Ba2P2S6 (space group P21/c), Cl on S's site by ML-r2SCAN+rVV10 with HSE06 band edges (remark: further charges may be stable) → charge-state transition level (+/0) under the CBM 2.23 eV